Calculated results with some random noise added

Y occupying one Al site in the first coordination shell of F occupying one O site in alpha-Al2O3 (R-3c) was studied in approximate HSE06, where its position of the +1/-1 level above the VBM equals 7.31 eV.